Estimated by a model fitted to DFT

Sn(100) on Ta-terminated Ta2AlC(0001) | ML-estimated r²SCAN+rVV10 (remark: this method has passed no lab check, and failed one on pairs that react) | work of interfacial separation per unit area: 3.15 J/m^2
AlTi4N3(0001) on Sr3BiN(110) | ML-estimated r²SCAN+rVV10 (remark: this method failed a lab check: work of separation) | interface separation energy: 1.29 J/m^2